Estimates, from a fitted model

For each compound: ML-estimated lattice constant a [angstroms]; ML-estimated formation enthalpy [eV/at.]; ML-estimated room-temperature thermal conductivity [W/(m K)]; ML-estimated linear thermal expansion coefficient [10⁻⁶/K]
Fm-3m ZrGeAu₂ is 6.48 -0.54 14.1 14.4
P4/mmm Nd₀.₈₅Sr₀.₁₅NiO₂ is 4.315 -2.5 2.69 12.2
P4₁32 Sc₂Ti₃O is 6.40 -1.2 4.47 10.6
P3₂21 CdH₂ is 5.450 0.18 3.08 25.2
I4/mcm SrTaPO2 is 4.796 -2.5 3.35 10.4
Pm-3n Mo₃Cr is 4.771 0.04 42.1 5.8
Fd-3m Hf4Pd2N is 12.67 -1.0 3.09 8.6
P2₁3 NaMn₀.₉₄Ni₀.₀₆H₃C₃O₆ is 10.51 -1.2 1.97 14.5
I4/m Ta5Se4 is 10.29 -0.67 5.2 10.4
F-43m ErMnSe₄ is 7.12 -1.2 1.48 11.6
P6₃ Y₀.₆Sm₂.₄Ni₀.₅SiS₇ is 10.15 -1.8 1.00 10.6
Fd-3m CsTi₂Si₁₇ is 11.41 -0.14 5.9 8.0
Pm-3m Mn₃₂Al₁₈V₆Ni₄₄ is 4.132 -0.31 13.6 12.5
I4/m Eu₄Al₂I₅O₄ is 6.75 -2.6 1.52 17.2
I4/mmm BaSb₄ is 6.87 -0.52 3.71 15.9
R-3m SmSeI is 4.546 -1.9 1.52 17.0
R-3c Rb3AlH6O6 is 9.35 -1.7 1.03 24.1
Fm-3m Ti1.02Ge0.0392C0.4508N0.48Zn0.01 is 3.919 -1.4 27.5 8.8
Fm-3m GaFe₂Mo is 5.629 -0.14 14.5 10.7
R-3m AuCrSe2 is 3.610 -0.48 1.54 8.2
P-62m Ca₅Zn₁₉P₁₂ is 5.317 -0.56 2.59 14.6
F-43m AgInCr₄Se₈ is 10.65 -0.66 1.72 8.4
I4122 ScCrO4 is 7.21 -2.7 4.54 7.8
I4/mmm SrCo₀.₁₁Ni₁.₈₉As₂ is 4.068 -0.67 15.0 17.7